Surrogate-model predictions

According to ML-predicted HSE06, the Ga_C-H_i pair in diamond has a binding energy in the neutral charge state of 3.13 eV.